Machine-learning estimates, not calculations

We ran estimated r²SCAN+rVV10 on I-42d ZnGeAs2(110) on Fd-3m Co3O4(110) and found that its ideal work of separation (W_sep) is 1.7 J/m². When rhombohedral Bi4Se3 (0001) with a hexagonal Re (0001) overlayer is calculated with estimated r²SCAN+rVV10, the ideal work of separation (W_sep) is 2.1 J/m². When tetragonal ZrS (001) with an orthorhombic Co2Si (001) overlayer is calculated with estimated r²SCAN+rVV10, the ideal work of separation (W_sep) is 2.3 J/m². We ran estimated r²SCAN+rVV10 on Pm-3m TiRu(100) on F-43m CdTe(100) (remark: this method failed a lab check: work of separation) and found that its ideal work of separation (W_sep) is 2.3 J/m². When trigonal La2O2S (01-11) with a rock-salt PaAs (100) overlayer is calculated with estimated r²SCAN+rVV10 (remark: this method failed a lab check: work of separation), the ideal work of separation (W_sep) is 1.5 J/m². When P31c Ge3N4(10-10) on Fm-3m GeTe(110) is calculated with estimated r²SCAN+rVV10, the ideal work of separation (W_sep) is 1.8 J/m². We ran estimated r²SCAN+rVV10 on tetragonal Zr3GeO8 (001) with a wolframite InNbO4 (010) overlayer and found that its ideal work of separation (W_sep) is 2.5 J/m². When orthorhombic Si2N2O (100) with a monoclinic MoO2 (100) overlayer is calculated with estimated r²SCAN+rVV10 (remark: this method failed a lab check: work of separation), the ideal work of separation (W_sep) is 3.3 J/m². When P6/mmm LaZn5(0001) on Pm-3m ErMg(110) is calculated with estimated r²SCAN+rVV10, the ideal work of separation (W_sep) is 2.7 J/m². We ran estimated r²SCAN+rVV10 on rhombohedral LaCuO3 (01-12) with a cubic YbHg (110) overlayer and found that its ideal work of separation (W_sep) is 5.2 J/m². We ran estimated r²SCAN+rVV10 on trigonal Ho2O2Se (0001) with an α-Bi2Ti4O11 (20-1) overlayer and found that its ideal work of separation (W_sep) is 0.9 J/m². When zinc-blende AlSb (100) with an orthorhombic LiC (101) overlayer is calculated with estimated r²SCAN+rVV10, the ideal work of separation (W_sep) is 0.8 J/m². When orthorhombic HfSi (001) with a hexagonal Ru7B3 (10-10) overlayer is calculated with estimated r²SCAN+rVV10, the ideal work of separation (W_sep) is 4 J/m². We ran estimated r²SCAN+rVV10 on β-Ta2N (0001) with a fcc Ag (111) overlayer and found that its ideal work of separation (W_sep) is 3.2 J/m². When orthorhombic NiSi (111) with a monoclinic Co2Al9 (001) overlayer is calculated with estimated r²SCAN+rVV10, the ideal work of separation (W_sep) is 3.4 J/m². We ran estimated r²SCAN+rVV10 on the N-terminated ε-Fe2N-structured Ta2N (11−21)/V (110) interface (remark: this method has passed no lab check, and failed one on pairs that react) and found that its separation work is 4.5 J/m². We ran estimated r²SCAN+rVV10 on triclinic Nb2Se9 (001) with an orthorhombic PtGe2 (010) overlayer (remark: this method failed a lab check: work of separation) and found that its ideal work of separation (W_sep) is 0.7 J/m². When cubic BaF2 (110) with a cubic ScPtSb (110) overlayer is calculated with estimated r²SCAN+rVV10, the ideal work of separation (W_sep) is 1 J/m². We ran estimated r²SCAN+rVV10 on tetragonal KN3 (112) with a tetragonal AgGaSe2 (110) overlayer and found that its ideal work of separation (W_sep) is 0.3 J/m². When F-43m ZnTe(110) on Pnma ThSe2(100) is calculated with estimated r²SCAN+rVV10, the ideal work of separation (W_sep) is 0.2 J/m². When hexagonal VB2 (10-11) with a hexagonal Ru (0001) overlayer is calculated with estimated r²SCAN+rVV10, the ideal work of separation (W_sep) is 4.1 J/m². We ran estimated r²SCAN+rVV10 on L10 MnPt (110) with a hexagonal WC (11-20) overlayer and found that its ideal work of separation (W_sep) is 3.8 J/m². When cubic BaZrO3 (110) with an α-Pt2Si (101) overlayer is calculated with estimated r²SCAN+rVV10 (remark: this method failed a lab check: work of separation), the ideal work of separation (W_sep) is 1.3 J/m². When I4/mcm V5Si3(101) on P2/c ScNbO4(010) is calculated with estimated r²SCAN+rVV10 (remark: this method failed a lab check: work of separation), the ideal work of separation (W_sep) is 1.7 J/m².